Output of a DFT surrogate (not first-principles results)

When a-In2O3-WO3-Ta2O5 (33.1 mol% In2O3 and 20.8 mol% Ta2O5, balance WO3) is calculated with ML-r²SCAN+rVV10 (remark: a learned potential made the glass), the density is 6.87 g/cm³.

We ran ML-r²SCAN+rVV10 on a-HfO2-Al2O3-ZrO2 (15.7 mol% ZrO2 and 12.4 mol% Al2O3, balance HfO2) (remark: a learned potential made the glass) and found that its density is 7.87 g/cm³.

We ran ML-r²SCAN+rVV10 on amorphous ZnO-doped SiO2 (19 mol% ZnO) (remark: a learned potential made the glass) and found that its density is 2.58 g/cm³.

When a-Sb47Se28S25 is calculated with ML-r²SCAN+rVV10 (remark: a learned potential made the glass), the density is 4.90 g/cm³.

We ran ML-r²SCAN+rVV10 on amorphous Mg57Hf22Sr21 oxide (remark: a learned potential made the glass) and found that its density is 5.09 g/cm³.

When amorphous Co51Fe39Zr10 alloy is calculated with ML-r2SCAN meta-GGA (remark: a learned potential made the glass), the density is 8.10 g/cm³.

We ran ML-r²SCAN+rVV10 on a-Si40Se39As21 (remark: a learned potential made the glass) and found that its density is 3.49 g/cm³.

We ran ML-r²SCAN+rVV10 on amorphous Zn58Si34Co8 oxide (remark: a learned potential made the glass) and found that its density is 4.21 g/cm³.